Properties predicted by machine learning for known or invented materials (not calculations)

formula	space group	case	method	remark	result
amorphous Si82Ta18 oxide	-	-	ML-DFT-r2SCAN	a learned potential made the glass	estimated E_g including tail states 4.38 eV
HoMn6Ga6	Immm	(011) surface	ML-DFT-r2SCAN	-	electron work function 4.14 eV
AgScO2 (01-12) grown on ZnSe (110)	-	-	ML-r2SCAN+rVV10 with HSE06 band edges	-	VBO (film − the substrate) -0.94 eV
NbAlNi	Cmcm	-	ML-DFT-r2SCAN	-	resistivity ρ at 300 K 31.8 uOhm cm
K (110) on an aluminium diboride-type ScB2 (10−11) substrate	-	-	ML-r2SCAN+rVV10	this method failed a lab check	W_sep 0.82 J/m^2
ClFeF7	Imma	-	ML-DFT-HSE06	-	ε_∞ 2.23
tetragonal La2HfN2Te2	I4/mmm	-	ML-DFT-r2SCAN	-	ε_∞ 10.1
Sr2SnS4 (100) grown on RbH (100)	-	-	ML-r2SCAN+rVV10 with HSE06 band edges	-	VBO (film − the substrate) -0.93 eV
Ca10TeSe8S	P2	(210) surface, from the bulk band edges	ML-DFT-HSE06	-	VBM depth below vacuum 5.08 eV
monoclinic Fr6IBr5	C2/m	Br vacancy	ML-r2SCAN+rVV10 with HSE06 band edges	further charges may be stable	(1+/0) defect level above the top of the valence band 3.63 eV
interface of In0.3125Ga0.6875As0.1875P0.8125 with AlP (substrate: GaAs(001))	-	-	ML-HSE06 + spin-orbit coupling	this method failed a lab check	VBO (first layer − the second layer) 0.56 eV
tetragonal YAsS(110)	P4/nmm	-	ML-DFT-r2SCAN	-	electron work function 3.89 eV
tetragonal ZrV2Mn3	P4/mmm	-	ML-DFT-r2SCAN	-	ħω_p 4.12 eV
Ag2TiSnS4	Pmn21	-	ML-DFT-r2SCAN	-	electron effective mass m* 1.72 mₑ
hexagonal ordered Mg0.5Zn0.5Mn2O8	P6_3	-	ML-DFT-r2SCAN	-	hole effective mass 13.1 mₑ
Mo2Pd(PO4)3	R-3c	-	ML-r2SCAN+U	-	shear modulus 46.1 GPa
monoclinic InSnGeI5	C2/c	-	ML-r2SCAN+rVV10	-	compression modulus 13.4 GPa
cubic NaAl5P6S20	F-43m	-	ML-DFT-r2SCAN	-	compression modulus 33.5 GPa
orthorhombic calcium zirconium sulfide	Pnma	Li at the Ca position, at the allowed chemical potentials that minimize its formation energy	ML-r2SCAN with HSE06 band edges	further charges may be stable	defect formation energy with E_F halfway between the VBM and CBM 0.67 eV
trigonal Hf2NH	P3m1	N interstitial migration, path: the easiest	ML-r2SCAN on a learned potential's paths	-	diffusion energy barrier 1.73 eV
amorphous Ge24Sb14Se49Te13	-	-	ML-r2SCAN with HSE06's shift	a learned potential made the glass; this method failed a lab check	estimated E_g (Tauc) 1.20 eV
Zn (0001) on a rock salt-type KBr (110) substrate	-	-	ML-r2SCAN+rVV10 with HSE06 band edges	-	Schottky barrier Φ_n 2.50 eV
monoclinic C10H14N2O4Se	P2_1	neutral H vacancy, H-rich	ML-DFT-r2SCAN	-	energy of formation 1.63 eV
monoclinic CaAg2HfO4	C2/m	-	ML-DFT-HSE06	-	ε_∞ 4.32